The following values are all machine-learning estimates of the named functional's results, rather than calculations or measurements. Some random noise has been added.

Next is the silver interstitial at the interface that Si(001) forms with Cu3Se2 (remark: an idealized interface), where ML-estimated DFT (r2SCAN) puts the segregation energy (minimum dopant energy over interface sites minus its energy within the semiconductor) at -1.78 eV.
The E_bind for neutral defects (positive = bound) that ML-estimated hybrid DFT (HSE06) assigns to indium substituting for germanium next to cadmium substituting for germanium in zincblende SiGe (F-43m, cubic, an ordered alloy) is 0.61 eV.
According to ML-estimated hybrid DFT (HSE06), the association energy (positive if bound) for neutral pair from neutral constituents for an O-site vacancy adjacent to O-site Se in theta-Al2O3 equals 0.2 eV.
The table lists the ML-estimated hybrid DFT (HSE06) pair binding energy (neutral pair from neutral constituents, energy cost of separating the pair) for the (Zr$_{\mathrm{Ge}}$ + Hf$_{\mathrm{Ge}}$) complex in zincblende SiGe (an ordered alloy) as 1.1 eV.
What does ML-estimated r2SCAN+rVV10 give for the interfacial work of separation (both surfaces relaxed, impurity retained by the one that binds it more strongly) of a layer of Ni(111) on a substrate of AlF3(11-20) (rhombohedral trifluoride type) with nitrogen at a coverage of 0.14 ML sandwiched between them (remark: this method failed a lab check: a work of adhesion's change between two substrates)? 0.3 J/m².
Estimated work of adhesion (energy per area to part the interface into relaxed surfaces, leaving the impurity where the energy is lower) for Mg(0001) on Ti-terminated Ti2AlN(0001) (211 MAX type) with nitrogen at 5.0 atoms per nm² between them (remark: not checked against measurements) (ML-estimated DFT (r2SCAN)): about 2.6 J/m².
In ML-estimated hybrid DFT (HSE06), the binding energy for neutral defects (positive if bound) associated with Be on Al's site next to Ta on Al's site in rhombohedral LaAlO3 (R-3c) is 4.70 eV.
In the ML-estimated hybrid DFT (HSE06) description of an interstitial Al atom complexed with an interstitial Fe atom (Al_i–Fe_i) in anatase (titanium(IV) oxide), the binding energy (energy released on pairing) for neutral pair from neutral constituents is -0.63 eV.
